Predictions of a model fitted to DFT for known or invented materials.

[ML-r2SCAN] a-SiO2/a-HfO2 interface with Nb–Ag oxide interlayer (cation ratio 75:25) (remark: a learned potential made the glass; this method failed a lab check; the HfO2 is largely crystalline): shift in threshold voltage = -0.443 V
[ML-r2SCAN] amorphous SiO2/HfO2 interface with 3.6×10¹⁴ niobium atoms per cm² added as an oxide layer (remark: a learned potential made the glass; this method failed a lab check; the HfO2 is largely crystalline): shift in threshold voltage = -0.238 V
[ML-r2SCAN] a-SiO2/a-HfO2 interface with Sc–Sr oxide interlayer (cation ratio 75:25) (remark: a learned potential made the glass; this method failed a lab check; the HfO2 is largely crystalline): shift in threshold voltage = -0.453 V
[ML-r2SCAN] a-SiO2/a-HfO2 interface with Rb–Ba oxide interlayer (cation ratio 75:25) (remark: a learned potential made the glass; this method failed a lab check; the HfO2 is largely crystalline): shift in threshold voltage = -2.050 V
[ML-r2SCAN] amorphous SiO2/HfO2 interface with 3.6×10¹⁴ cations per cm² (50% Al, 50% Ra) added as an oxide layer (remark: a learned potential made the glass; this method failed a lab check; the HfO2 is largely crystalline): shift in threshold voltage = -0.607 V
[ML-r2SCAN] a-SiO2/a-HfO2 interface with Pa–Lu oxide interlayer (cation ratio 75:25) (remark: a learned potential made the glass; this method failed a lab check; the HfO2 is largely crystalline): shift in threshold voltage = -0.113 V
[ML-r2SCAN] a-SiO2/a-HfO2 interface with Ce–W oxide interlayer (cation ratio 50:50) (remark: a learned potential made the glass; this method failed a lab check; the HfO2 is largely crystalline): shift in threshold voltage = -0.474 V
[ML-r2SCAN] a-SiO2/a-HfO2 interface with La–Lu oxide interlayer (cation ratio 75:25) (remark: a learned potential made the glass; this method failed a lab check; the HfO2 is largely crystalline): shift in threshold voltage = -0.544 V
[ML-r2SCAN] a-SiO2/a-HfO2 interface with Sc–Eu oxide interlayer (cation ratio 75:25) (remark: a learned potential made the glass; this method failed a lab check; the HfO2 is largely crystalline): shift in threshold voltage = -0.186 V
[ML-r2SCAN] amorphous SiO2/HfO2 with an oxide layer of 50% La and 50% Lu, at 3.6×10¹⁴ cations/cm² (remark: a learned potential made the glass; this method failed a lab check; the HfO2 is largely crystalline): shift in threshold voltage = -0.449 V
[ML-r2SCAN] amorphous SiO2/HfO2 with an oxide layer of 50% Lu and 50% Sn (remark: a learned potential made the glass; this method failed a lab check; the HfO2 is largely crystalline): shift in threshold voltage = -0.131 V
[ML-r2SCAN] amorphous SiO2/HfO2 with an oxide layer of 75% Th and 25% Sn (remark: a learned potential made the glass; this method failed a lab check; the HfO2 is largely crystalline): shift in threshold voltage = -0.326 V
[ML-r2SCAN] a-SiO2/a-HfO2 interface with Ag–Tm oxide interlayer (cation ratio 50:50) (remark: a learned potential made the glass; this method failed a lab check; the HfO2 is largely crystalline): shift in threshold voltage = -0.814 V
[ML-r2SCAN] a-SiO2/a-HfO2 interface with Ba–In oxide interlayer (cation ratio 75:25) (remark: a learned potential made the glass; this method failed a lab check; the HfO2 is largely crystalline): shift in threshold voltage = -1.149 V
[ML-r2SCAN] amorphous SiO2/HfO2 with an oxide layer of 50% Lu and 50% La (remark: a learned potential made the glass; this method failed a lab check; the HfO2 is largely crystalline): shift in threshold voltage = -0.449 V
[ML-r2SCAN] a-SiO2/a-HfO2 interface with Ba–Bi oxide interlayer (cation ratio 50:50) (remark: a learned potential made the glass; this method failed a lab check; the HfO2 is largely crystalline): shift in threshold voltage = -1.160 V
[ML-r2SCAN] a-SiO2/a-HfO2 interface with Pa–Y oxide interlayer (cation ratio 75:25) (remark: a learned potential made the glass; this method failed a lab check; the HfO2 is largely crystalline): shift in threshold voltage = -0.178 V
[ML-r2SCAN] a-SiO2/a-HfO2 interface with Zr–Nd oxide interlayer (cation ratio 75:25) (remark: a learned potential made the glass; this method failed a lab check; the HfO2 is largely crystalline): shift in threshold voltage = -0.225 V
[ML-r2SCAN] a-SiO2/a-HfO2 interface with Mg–Mo oxide interlayer (cation ratio 75:25) (remark: a learned potential made the glass; this method failed a lab check; the HfO2 is largely crystalline): shift in threshold voltage = -0.279 V
[ML-r2SCAN] a-SiO2/a-HfO2 interface with La–U oxide interlayer (cation ratio 50:50) (remark: a learned potential made the glass; this method failed a lab check; the HfO2 is largely crystalline): shift in threshold voltage = -0.327 V
[ML-r2SCAN] a-SiO2/a-HfO2 interface with W–Y oxide interlayer (cation ratio 75:25) (remark: a learned potential made the glass; this method failed a lab check; the HfO2 is largely crystalline): shift in threshold voltage = -0.220 V
[ML-r2SCAN] a-SiO2/a-HfO2 interface with Lu–In oxide interlayer (cation ratio 50:50) (remark: a learned potential made the glass; this method failed a lab check; the HfO2 is largely crystalline): shift in threshold voltage = -0.173 V
[ML-r2SCAN] a-SiO2/a-HfO2 interface with Mg–Zr oxide interlayer (cation ratio 75:25) (remark: a learned potential made the glass; this method failed a lab check; the HfO2 is largely crystalline): shift in threshold voltage = -0.279 V
[ML-r2SCAN] a-SiO2/a-HfO2 interface with U–La oxide interlayer (cation ratio 75:25) (remark: a learned potential made the glass; this method failed a lab check; the HfO2 is largely crystalline): shift in threshold voltage = -0.266 V